Within ML-r²SCAN, BiThSnO<sub>6</sub> in P4<sub>2</sub>nm is found to have a predicted bandgap of 0.20 eV. IrPt<sub>20</sub>Pd<sub>7</sub>Au<sub>4</sub> in P4/mmm was studied in ML-r²SCAN, where its predicted bandgap equals 0.00 eV. SrLaTlS<sub>3</sub> in Cmcm was studied in ML-r²SCAN, where its predicted bandgap equals 2.45 eV. NaGeAg in P-3m1 was studied in ML-r2SCAN+rVV10, where its predicted bandgap equals 0.00 eV. Y3Nb11AgN15 in P-1, triclinic was studied in ML-r²SCAN, where its predicted bandgap equals 0.00 eV. C<sub>10</sub>H<sub>12</sub>N<sub>6</sub>O<sub>2</sub> in P2<sub>1</sub>/c was studied in ML-r2SCAN+rVV10, where its predicted bandgap equals 3.09 eV. Within ML-r²SCAN, Pd<sub>8</sub>Bi<sub>4</sub>S in Pmm2 is found to have a predicted bandgap of 0.00 eV. Within ML-r²SCAN, ZnAg<sub>7</sub>Au<sub>8</sub>Se<sub>8</sub> in Pnma is found to have a predicted bandgap of 0.00 eV. Within ML-r²SCAN, La<sub>4</sub>Hf<sub>3</sub>Sc<sub>2</sub>S<sub>8</sub> in P6<sub>3</sub>/mmc is found to have a predicted bandgap of 0.00 eV. Within ML-r²SCAN, TiAl4C4 in R-3m is found to have a predicted bandgap of 0.00 eV. Within ML-r²SCAN, Y<sub>7</sub>Ir<sub>2</sub>S<sub>2</sub> in Imm2 is found to have a predicted bandgap of 0.00 eV. Within ML-r²SCAN, Ba<sub>2</sub>Pd<sub>3</sub>AgIn<sub>4</sub> in P-4m2 is found to have a predicted bandgap of 0.00 eV.